Surrogate-model predictions

Calculations on a vacancy of O next to interstitial Cu in m-HfO2 with ML-estimated HSE06 yield a binding energy of the pair in charge state +3 of 0.26 eV.